Surrogate-model predictions for possibly hypothetical materials:

[ML-r2SCAN with HSE06's shift] amorphous silicon aluminum boron oxynitride (Al/(Si+Al+B) = 0.19, B/(Si+Al+B) = 0.15, N/(N+O) = 0.33) (remark: a learned potential made the glass; this method failed a lab check): estimated optical band gap (Tauc) = 5.5 eV
[ML-r2SCAN with HSE06's shift] amorphous Ga47Sn32W21 oxide (remark: a learned potential made the glass; this method failed a lab check): estimated optical band gap (Tauc) = 3.8 eV
[ML-r2SCAN with HSE06's shift] amorphous Al43Ti31Si26 oxide (remark: a learned potential made the glass; this method failed a lab check): estimated optical band gap (Tauc) = 4.4 eV
[ML-r2SCAN with HSE06's shift] a-La0.52Zr0.27Nb0.21O1.85 (remark: a learned potential made the glass; this method failed a lab check): estimated optical band gap (Tauc) = 4.7 eV
[ML-r2SCAN with HSE06's shift] a-Ti0.56La0.2Nb0.14Hf0.1O1.97 (remark: a learned potential made the glass; this method failed a lab check): estimated optical band gap (Tauc) = 4.2 eV
[ML-r2SCAN with HSE06's shift] a-Hf0.56Si0.35B0.09O1.96 (remark: a learned potential made the glass; this method failed a lab check): estimated optical band gap (Tauc) = 5.9 eV
[ML-r2SCAN with HSE06's shift] amorphous Ga72Ca28 oxide (remark: a learned potential made the glass; this method failed a lab check): estimated optical band gap (Tauc) = 3.7 eV
[ML-r2SCAN with HSE06's shift] a-Hf0.72Si0.24Al0.04O1.98 (remark: a learned potential made the glass; this method failed a lab check): estimated optical band gap (Tauc) = 5.7 eV
[ML-r2SCAN with HSE06's shift] a-Hf0.41Zr0.23Ta0.18W0.18O2.27 (remark: a learned potential made the glass; this method failed a lab check): estimated optical band gap (Tauc) = 4.3 eV
[ML-r2SCAN with HSE06's shift] amorphous Ti41Zr38Y14Hf7 oxide (remark: a learned potential made the glass; this method failed a lab check): estimated optical band gap (Tauc) = 4.3 eV
[ML-r2SCAN with HSE06's shift] amorphous Si78Ca22 oxynitride with 65% N (remark: a learned potential made the glass; this method failed a lab check): estimated optical band gap (Tauc) = 4.8 eV
[ML-r2SCAN with HSE06's shift] a-Ta0.77Ba0.1Na0.07Si0.06O2.18 (remark: a learned potential made the glass; this method failed a lab check): estimated optical band gap (Tauc) = 4.7 eV
[ML-r2SCAN with HSE06's shift] amorphous Sb49Ge10Te41 (remark: a learned potential made the glass; this method failed a lab check): estimated optical band gap (Tauc) = 0.4 eV
[ML-r2SCAN with HSE06's shift] a-Te0.65Sb0.13Si0.11Ga0.11 (remark: a learned potential made the glass; this method failed a lab check): estimated optical band gap (Tauc) = 0.9 eV
[ML-r2SCAN with HSE06's shift] amorphous Zr52Bi33Ti15 oxide (remark: a learned potential made the glass; this method failed a lab check): estimated optical band gap (Tauc) = 3.8 eV
[ML-r2SCAN with HSE06's shift] a-Te0.52Ge0.29Se0.19 (remark: a learned potential made the glass; this method failed a lab check): estimated optical band gap (Tauc) = 0.7 eV
[ML-r2SCAN with HSE06's shift] a-Te0.38Si0.28Na0.25Se0.09 (remark: a learned potential made the glass; this method failed a lab check): estimated optical band gap (Tauc) = 1.6 eV
[ML-r2SCAN with HSE06's shift] amorphous Al71Si29 oxynitride with 37% N (remark: a learned potential made the glass; this method failed a lab check): estimated optical band gap (Tauc) = 4.9 eV
[ML-r2SCAN with HSE06's shift] amorphous silicon boron oxynitride (B/(Si+B) = 0.05, N/(N+O) = 0.42) (remark: a learned potential made the glass; this method failed a lab check): estimated optical band gap (Tauc) = 5.2 eV
[ML-r2SCAN with HSE06's shift] a-Nb0.51B0.49O2.01 (remark: a learned potential made the glass; this method failed a lab check): estimated optical band gap (Tauc) = 4.4 eV
[ML-r2SCAN with HSE06's shift] amorphous zinc aluminum oxynitride (Al/(Zn+Al) = 0.49, N/(N+O) = 0.15) (remark: a learned potential made the glass; this method failed a lab check): estimated optical band gap (Tauc) = 3.2 eV
[ML-r2SCAN with HSE06's shift] amorphous Zr39Si31N22Hf8 oxide (remark: a learned potential made the glass; this method failed a lab check): estimated optical band gap (Tauc) = 4.6 eV
[ML-r2SCAN with HSE06's shift] a-Hf0.51Y0.49O1.75 (remark: a learned potential made the glass; this method failed a lab check): estimated optical band gap (Tauc) = 5.5 eV
[ML-r2SCAN with HSE06's shift] a-Se0.66Zn0.27Na0.07 (remark: a learned potential made the glass; this method failed a lab check): estimated optical band gap (Tauc) = 1.6 eV